Surrogate-model predictions

According to ML-predicted r2SCAN+rVV10, a V3Ge(111)/Ca3SiO(110) junction (remark: this method failed a lab check: work of separation) has a work of separation of 1.81 J m-2.
At the ML-predicted r2SCAN+rVV10 level, P63/mmc Ti2AlC(0001) on I41md TaAs(101) shows a work of separation of 3.96 J m-2.
According to ML-predicted r2SCAN+rVV10, a SrHg(110)/Li2PdO2(001) junction (remark: this method failed a lab check: work of separation) has a work of separation of 1.02 J m-2.
At the ML-predicted r2SCAN+rVV10 level, a Th(110)/Mo3Ga(110) junction shows a work of separation of 3.8 J m-2.
According to ML-predicted r2SCAN+rVV10, Pm-3m HoHg(100) on Fm-3m LaMg3(110) has a work of separation of 2.06 J m-2.
At the ML-predicted r2SCAN+rVV10 level, a TaB2(10-11)/LiF(100) junction (remark: this method failed a lab check: work of separation) shows a work of separation of 0.65 J m-2.
According to ML-predicted r2SCAN+rVV10, a WTe2(001)/Ca2Pt3O8(0001) junction (remark: this method failed a lab check: work of separation) has a work of separation of 0.45 J m-2.
According to ML-predicted r2SCAN+rVV10, a PbSe(110)/CdSnAs2(101) junction has a work of separation of 0.61 J m-2.
According to ML-predicted r2SCAN+rVV10, P21/c XeF4(10-2) on Cmm2 V2MoO8(010) has a work of separation of 0.15 J m-2.
At the ML-predicted r2SCAN+rVV10 level, a NbC(100)/InGaSb2(100) [zincblende (110)] junction (remark: this method failed a lab check: work of separation) shows a work of separation of 0.69 J m-2.
According to ML-predicted r2SCAN+rVV10, a NiGe(001)/CoGa(110) junction has a work of separation of 2.46 J m-2.
At the ML-predicted r2SCAN+rVV10 level, a NiGe(011)/SrUO4(01-12) junction (remark: this method failed a lab check: work of separation) shows a work of separation of 1.17 J m-2.
At the ML-predicted r2SCAN+rVV10 level, Zr(0001) on SiC(10−10) (4H structure) (remark: this method failed its lab check) shows a work of separation of 4.24 J m-2.
According to ML-predicted r2SCAN+rVV10, P-3m1 PtS2(0001) on Fm-3m SnF3(111) has a work of separation of 0.15 J m-2.
According to ML-predicted r2SCAN+rVV10, an Ir(110)/trigonal La2O3(01-11) junction (remark: this method failed a lab check: work of separation) has a work of separation of 1.8 J m-2.
According to ML-predicted r2SCAN+rVV10, Cu3Au(111) on Ta2B(101) (CuAl2 structure) (remark: this method has passed no lab check, and failed one on pairs that react) has a work of separation of 3.98 J m-2.